Estimates, from a fitted model

For each compound: ML-estimated volume per atom [Å³ per atom]; ML-estimated thermal conductivity [W/(m K)]; ML-estimated bulk modulus [GPa]
YNi₀.₈₅Cu₀.₁₅BC 12.28 21.8 152
SrAlBO4 13.39 2.86 90
Al₂Y₂Sc 24.0 6.0 66
Ba₂Na₂P₁₂Pb₇O₄₀ 14.04 1.23 52
TmRb₃Si₂Se₇ 30.1 0.59 20.4
ZnYb₂SrO₅ 12.85 2.81 130
Na₂Si₂P₂HO₁₀ 10.66 2.35 73
In₂ScLi 20.5 41.4 58
ZnH2V2Co2O9 10.68 2.08 101
Ge₂BaAs₉Se₉ 27.0 0.64 22.2
AgTe₆W₆ 24.8 2.24 36.7
Al₂SiIr₅B₂ 12.18 25.7 281
EuTl₂HfSe₄ 28.4 0.61 36.4
HgCuSeI 27.9 0.65 32.8
AuBeF₅ 13.32 1.88 17.3
K2Hg3H2I8O 33.7 0.352 14.3
V2Ta2Se2I8H6O (C2/c) 24.6 1.14 16.8
Ca0.96Eu0.04ZrO3 12.92 3.46 156
FeTm₆Ge₂ 23.9 1.39 71
TePd₂ 17.77 10.9 128
Re₂YC₉O₉ 17.34 4.93 37.5
MgFeNd 22.6 4.79 48.1
AuCs₂ 51.5 3.14 7.7
K₂C₆N₂O₅F₄ 13.42 1.57 14.1